Compound	Symmetry	Case	Theory	Remark	Result
gallium nitride with a magnesium metasilicate overlayer	-	-	ML-r²SCAN with hybrid band edges	a learned potential made the glass; this method failed a lab check	conduction band discontinuity (MgSiO$_3$ relative to GaN) 3.03 eV
LiHP2	I-42d	neutral P vacancy, P-rich	ML-r²SCAN+rVV10	-	formation enthalpy 1.23 eV
tetragonal Ca$_2$HgCdSe$_4$	I$\bar{4}$2m	-	ML-r²SCAN	-	estimated band gap E$_g$ 1.66 eV
orthorhombic BiFeO$_4$	Cmmm	V$_\text{O}$	ML-r²SCAN with HSE06 band edges	further charges may be stable	transition level ε(+/0) measured from the VBM 1.16 eV